## CsCu₂AcBi₂ (space group No. 164)
ML-r2SCAN+rVV10 results
hole density-of-states effective mass: 0.87 mₑ

## Ce2V8Ga6Se3O42 (space group P-1)
ML-r²SCAN results
hole density-of-states effective mass: 9.7 mₑ

## Cs₂CaVF₆ (space group No. 225)
ML-r2SCAN+U results
hole density-of-states effective mass: 36.2 mₑ

## RaPrIO6 (space group P312)
ML-r²SCAN results
hole density-of-states effective mass: 7.8 mₑ

## S₁₃H₁₉NO (space group No. 9)
ML-r2SCAN+rVV10 results
hole density-of-states effective mass: 10.0 mₑ

## K₃AlBi₂ (space group No. 72)
ML-r2SCAN+rVV10 results
hole density-of-states effective mass: 2.86 mₑ

## MnSbSnO₄ (space group No. 74)
ML-r2SCAN+U results
hole density-of-states effective mass: 2.78 mₑ

## K₃Mn₂Ga₃PdO₆ (space group No. 2)
ML-r²SCAN results
hole density-of-states effective mass: 6.2 mₑ

## NaCoI₄ (space group No. 14)
ML-r2SCAN+rVV10 results
hole density-of-states effective mass: 2.89 mₑ

## FrRbNa₄Li₄I₁₀ (space group No. 166)
ML-r2SCAN+rVV10 results
hole density-of-states effective mass: 3.07 mₑ

## YCoW₂O₈ (space group No. 1)
ML-r2SCAN+U results
hole density-of-states effective mass: 9.1 mₑ

## Rb₂KIrBr₆ (space group No. 20)
ML-r2SCAN+rVV10 results
hole density-of-states effective mass: 8.9 mₑ

## CuBi3Se5 (space group P-3)
ML-r2SCAN+rVV10 results
hole density-of-states effective mass: 1.66 mₑ

## Ca5Nb4Se15 (space group P-3c1)
ML-r²SCAN results
hole density-of-states effective mass: 2.03 mₑ

## PbCuO₂Br (space group No. 1)
ML-r²SCAN results
hole density-of-states effective mass: 4.2 mₑ

## LiBaLuO₃ (space group No. 63)
ML-r²SCAN results
hole density-of-states effective mass: 3.15 mₑ

## CsRb₂CeInPb₂Cl₁₄ (space group No. 2)
ML-r2SCAN+rVV10 results
hole density-of-states effective mass: 4.6 mₑ

## AgZn₂YS₄ (space group No. 121)
ML-r²SCAN results
hole density-of-states effective mass: 3.65 mₑ

## ScGaO₃ (space group No. 185)
ML-r²SCAN results
hole density-of-states effective mass: 7.0 mₑ

## Cs₃GdF₆ (space group No. 87)
ML-r²SCAN results
hole density-of-states effective mass: 16.9 mₑ

## C₆H₄N₈O₃ (space group No. 15)
ML-r2SCAN+rVV10 results
hole density-of-states effective mass: 8.8 mₑ

## RbNiBr₃ (space group No. 194)
ML-r2SCAN+U+rVV10 results
hole density-of-states effective mass: 4.1 mₑ

## Sr₄PS₂Br (space group No. 139)
ML-r2SCAN+rVV10 results
hole density-of-states effective mass: 1.35 mₑ

## BaGeF₆ (space group No. 148)
ML-r²SCAN results
hole density-of-states effective mass: 16.0 mₑ

## SrLaCuTeSe₂ (space group No. 63)
ML-r2SCAN+rVV10 results
hole density-of-states effective mass: 1.70 mₑ

## Os₄GeSi₅ (space group No. 18)
ML-r²SCAN results
hole density-of-states effective mass: 1.23 mₑ

## K3Rb3CrSeO9 (space group I41/amd)
ML-r²SCAN results
hole density-of-states effective mass: 11.4 mₑ

## LiNpN2 (space group Cmme)
ML-r²SCAN results
hole density-of-states effective mass: 3.56 mₑ

## Rb2TeI4Br2 (space group I4/mmm)
ML-r2SCAN+rVV10 results
hole density-of-states effective mass: 2.32 mₑ

## MgGa₄PbI₈ (space group No. 44)
ML-r2SCAN+rVV10 results
hole density-of-states effective mass: 1.15 mₑ

## Cs₄PbU₃O₁₂ (space group No. 229)
ML-r²SCAN results
hole density-of-states effective mass: 5.1 mₑ

## CdV₂O₆ (space group No. 4)
ML-r²SCAN results
hole density-of-states effective mass: 4.6 mₑ